Machine-learning estimates for materials that may not exist (not calculations)

Compound  Symmetry  Method  Conduction-band spin splitting Δc [meV]
RbGeClF2  P21/m  ML-r²SCAN + spin-orbit coupling  0